SnTiO3 (P4mm) / ML-r²SCAN / average LTC at 300 K excluding isotope scattering, from r2SCAN Boltzmann transport calculations 4.6 W/(m K)
AlInP2(112) [zincblende (110)]/AlInN2(100) [wurtzite (11-20)] / ML-r2SCAN+rVV10 with HSE06 band edges / valence band offset ΔE_v (positive if lower in AlInN2) 0.84 eV
Sb2Te3 monolayer/As(0001) / ML-r2SCAN+rVV10 with HSE06 band edges (remark: this method failed a lab check) / n-type Schottky barrier height -0.11 eV
Al0.9Ho0.1O1.09N0.27/GaAs stack / ML-r2SCAN with hybrid band edges (remark: a learned potential made the glass; this method failed a lab check; 4f levels left out) / electron injection barrier 1.92 eV
BaHBr(001) with a PrMg(110) overlayer / ML-r2SCAN+rVV10 with HSE06 band edges (remark: this method failed a lab check; 4f levels left out) / n-type Schottky barrier height 0.73 eV
TiBeBi (Cmcm), (010) surface / ML-r2SCAN+rVV10 / surface energy σ 0.20 J/m2
Ru3Sr electrode on SiO2 / ML-r²SCAN (remark: a learned potential made the glass) / ideal work of separation with unrelaxed surfaces 1.84 J/m2
Np5Al (Cmmm), (010)-oriented surface / ML-r²SCAN / adsorption energy E_ads of H at the r2SCAN level -0.65 eV
non-crystalline aluminum silicon titanium oxynitride (Al0.46Si0.43Ti0.11O1.59N0.12) / ML-r²SCAN (remark: a learned potential made the glass) / per-atom formation energy -2.87 eV per atom
non-crystalline Al0.52Mg0.26Y0.12Si0.1Ox / ML-r2SCAN with HSE06's shift (remark: a learned potential made the glass; this method failed a lab check) / predicted Tauc optical gap 5.60 eV
NbSe2Cl2 (P-1) / ML-r2SCAN+rVV10 / average LTC at 300 K excluding isotope scattering, from r2SCAN Boltzmann transport calculations 5.0 W/(m K)
TaMn2Pt8 (C2/m) / ML-r²SCAN / plasma energy 2.47 eV